Within ML-r2SCAN, Li5Hf5Al13Cu (P-1) is found to have a formation energy of -0.3 eV per atom.

Within ML-r2SCAN, Mn4Ga3GeC8 (P3c1) is found to have a formation energy of 0.2 eV per atom.

Within ML-r²SCAN+rVV10, Tl4Te3SeS2 (P63/mmc) is found to have a formation energy of -0.2 eV per atom.

Within ML-r²SCAN+U, La2W4O15 (P21/c) is found to have a formation energy of -2.7 eV per atom.

Na2BeZn2Fe2As4 (Pm) was studied in ML-r2SCAN, where its formation energy equals -0.3 eV per atom.

GaNi3 (Pmma) was studied in ML-r2SCAN, where its formation energy equals -0.2 eV per atom.

ZrTa2C2 (P-6m2) was studied in ML-r2SCAN, where its formation energy equals -0.7 eV per atom.

Within ML-r²SCAN+rVV10, CuAs3Te4 (I4/mmm) is found to have a formation energy of 0.1 eV per atom.

Na2CeNpN4 (P2/m) was studied in ML-r2SCAN, where its formation energy equals -1.1 eV per atom.

MgNi2 (Fd-3m) was studied in ML-r2SCAN, where its formation energy equals -0.2 eV per atom.

Be2Sn2As3P (C2) was studied in ML-r²SCAN+rVV10, where its formation energy equals -0.3 eV per atom.

Within ML-r2SCAN, TiRh2Ge2 (P4/nmm) is found to have a formation energy of -0.5 eV per atom.

kesterite Ag2ZnSiS4 was studied in ML-r²SCAN+rVV10, where its formation energy equals -0.6 eV per atom.

Na4GaAlTa2O10 (Cc) was studied in ML-r2SCAN, where its formation energy equals -2.7 eV per atom.

Within ML-r2SCAN, CrScO2 (R-3m) is found to have a formation energy of -2.7 eV per atom.

Within ML-HSE06, CuAl3S2Se2 (P-4m2) is found to have a formation energy of -0.9 eV per atom.

Tb6Y2Zr4ScFe3 (P4mm) was studied in ML-r2SCAN, where its formation energy equals 0.1 eV per atom.

Within ML-r2SCAN, MgNi6In (Pm-3) is found to have a formation energy of 0.0 eV per atom.

In2Ru2O7 (Fd-3m) was studied in ML-r2SCAN, where its formation energy equals -1.5 eV per atom.

Within ML-r²SCAN+U, Zn3Co5OsO11 (Cc) is found to have a formation energy of -1.4 eV per atom.

Within ML-r2SCAN, Ca2LaAlO (P4/mmm) is found to have a formation energy of -1.4 eV per atom.

Within ML-r²SCAN+U, Al2Ge2O7 (C2/c) is found to have a formation energy of -2.5 eV per atom.

Rb6Ca2ZnSb4 (Pmm2) was studied in ML-r2SCAN, where its formation energy equals -0.7 eV per atom.

LiInAs2Se5 (R3m) was studied in ML-r²SCAN+rVV10, where its formation energy equals -0.5 eV per atom.

AsTe5 (Pbcm) was studied in ML-r²SCAN+rVV10, where its formation energy equals 0.1 eV per atom.

BiGaV2S6 (P21/m) was studied in ML-r²SCAN+rVV10, where its formation energy equals -0.9 eV per atom.

Within ML-HSE06+D3, InSiTe3 (R-3) is found to have a formation energy of -0.3 eV per atom.

Cs2KAu3As2 (R-3m) was studied in ML-r2SCAN, where its formation energy equals -0.6 eV per atom.

Within ML-r2SCAN, Ca8Ag (I4/mmm) is found to have a formation energy of 0.0 eV per atom.

Rh3Pb2Se2 (R-3m) was studied in ML-r2SCAN, where its formation energy equals -0.4 eV per atom.

Zr8Ti4Si3Ge3C6 (Cm) was studied in ML-r2SCAN, where its formation energy equals -0.9 eV per atom.

Within ML-r²SCAN+rVV10, GeSeS (I212121) is found to have a formation energy of -0.3 eV per atom.